Surrogate-model predictions

When interstitial Bi diffusion in SiO2 [P3221] (α-quartz, charge -1) is calculated with surrogate r2SCAN, the hopping barrier for long-range diffusion is 0.78 eV.
We ran surrogate HSE06 on substitutional Al on the Si site paired with N at a site normally held by C at nearest-neighbour distance in 4H-SiC and found that its binding energy of the pair in charge state 0 is 0.96 eV.
When a V_O vacancy next to a N atom at an interstitial site in monoclinic HfO2 [P21/c] is calculated with ML-estimated HSE06, the pair binding energy at total charge +3 is 0.49 eV.
When Ta on Zn moving with a neighbouring V_Zn in charge state +1 in zinc-blende ZnTe is calculated with ML-predicted r2SCAN, the migration enthalpy is 1.58 eV.
We ran ML-HSE06 on Fe at a site normally held by Ga with Hf occupying one Ga site as its nearest neighbour in wurtzite GaN (remark: shallow levels aren't counted) and found that its +1/0 ionization level above the VBM is 2.14 eV.
When Ga_Si–V_Si pair in NiSi [Pnma] (orthorhombic) is calculated with surrogate r2SCAN, the migration energy is 1.59 eV.
We ran estimated HSE06 on the first-neighbour pair formed by Si at an interstitial site and the Fe_i defect in c-Si and found that its reaction energy gain for Fe_i(+1) + Si_i(0) → Fe_i–Si_i(+1) is 1.25 eV.
When Fe migration by the vacancy mechanism in YOF [R-3m] (rhombohedral, on Y's site, paired with a vacancy of Y, charge -3) is calculated with ML-r2SCAN, the migration enthalpy is 2.78 eV.
When O at a P site next to the P vacancy in zinc-blende InP is calculated with surrogate HSE06, the binding energy (positive if they attract) (O_P(+1) + v_P(-1) → O_P–v_P(0)) is 0.83 eV.
We ran ML-predicted r2SCAN on diffusing Sn interstitials in charge state +4 in Y3Al5O12 (garnet) and found that its migration barrier is 1.67 eV.
We ran ML-HSE06 on Li substituting for B and S on the N sublattice side by side in zinc-blende BN (remark: shallow levels aren't counted) and found that its transition level above valence band (+1/0) is 0.82 eV.
When the nearest-neighbour pair of a single Ta atom replacing Al and an interstitial H atom in corundum (Al2O3) is calculated with ML-predicted HSE06 (remark: shallow levels aren't counted), the ε(-1/-2) − E_V is 7.78 eV.
We ran ML-estimated HSE06 on the C_N substitutional defect with Sn substituting for Al as its nearest neighbour in wurtzite AlN (remark: shallow levels aren't counted) and found that its transition level above valence band (0/-2) is 5.26 eV.
We ran ML-estimated HSE06 on a complex of Al at a Zr site and W on the Zr site in monoclinic ZrO2 [P21/c] and found that its charge-conserving binding energy for Al_Zr(-1) + W_Zr(+1) → Al_Zr–W_Zr(0) is 0.41 eV.
When a nearest-neighbor pair of a Ti interstitial and interstitial Cu in anatase TiO2 [I41/amd] is calculated with surrogate HSE06 (remark: shallow levels aren't counted), the CBM-referenced depth of ε(+4/+3) is 0.44 eV.
We ran ML-predicted r2SCAN on vacancy-mediated Re_Sc (V_Sc partner) carrying total charge +1 in bixbyite Sc2O3 and found that its migration barrier is 3.19 eV.
We ran ML-predicted HSE06 on a nearest-neighbor pair of an extra, interstitial O atom and a Li interstitial in bixbyite In2O3 (remark: shallow levels aren't counted) and found that its (+1/-1) level measured from the valence band maximum is 1.98 eV.
We ran ML-HSE06 on migration of interstitial Fe in GeO2 [P42/mnm] (rutile, charge +1) and found that its rate-limiting migration barrier is 0.37 eV.
When N on As's site next to Na on Ga's site in zinc-blende GaAs [F-43m] is calculated with estimated HSE06, the Fermi-level-dependent binding energy at the conduction band's bottom is 0.92 eV.
We ran ML-r2SCAN on As(N) diffusing via V(N) in charge state -1 in Si2N2O [Cmc21] (orthorhombic) and found that its migration energy is 4.45 eV.
We ran estimated HSE06 on the Se_O-Zn_Si pair in zircon-type HfSiO4 and found that its complex binding energy for total charge +2 is 3.88 eV.
When F on As's site next to K on In's site in CuAu-I ordered InGaAs2 [P-4m2] (an ordered alloy) is calculated with estimated HSE06, the binding energy for all-neutral constituents is 3.01 eV.
When a complex of calcium substituting for yttrium and a fluorine interstitial in cubic Y2O3 [Ia-3] is calculated with estimated HSE06, the binding energy of the complex formed via Ca_Y(0) + F_i(0) → Ca_Y–F_i(0) is 0.97 eV.
We ran surrogate r2SCAN on F_S bound to a nearest-neighbour S vacancy carrying total charge +1 in ZnS (zinc-blende) and found that its rate-limiting migration barrier is 2.5 eV.